crystal  symmetry  functional  refractive index
Cs3BiO3  #14  ML-r²SCAN  1.84
SrZnSn2Te6  #31  ML-HSE06  3.10
Sb3O4Cl  #13  ML-HSE06  2.14
Bi6CoO8(SO4)2  #5  ML-HSE06  2.06
KScF4  #12  ML-HSE06  1.404
Nd2OSeF2  #11  ML-r²SCAN  2.13
CaBeSi2As4  #82  ML-r2SCANh, of the electrons alone, at long wavelengths  3.08
MgSc2O4  #62  ML-r2SCAN, of the electrons alone, at long wavelengths  2.03
LiH2AsO3  #33  ML-HSE06  1.607
ZnAs2O4  #135  ML-HSE06  1.91
CaGa2SiS6  P1  ML-r2SCANh, of the electrons alone, at long wavelengths  2.20
CsSr2Nb3O10  C2/m  ML-r²SCAN  2.06
Ra3Ca3Sc4O12  #139  ML-r²SCAN  2.01
Fe3TeO8  #3  ML-HSE06  2.70
MgCd4S5  R3m  ML-HSE06  2.19
K2Sn2OsF12  P-3m1  ML-r2SCAN and HSE06  1.448